compound	symmetry	method	result
AsLaPd₂Pt	R3̄m, No. 166	ML-r²SCAN	reflectance dip wavelength 544 nm
TiBi2PbSeS5	P1	ML-r²SCAN	estimated dE_g^dir/d ln V 2.62 eV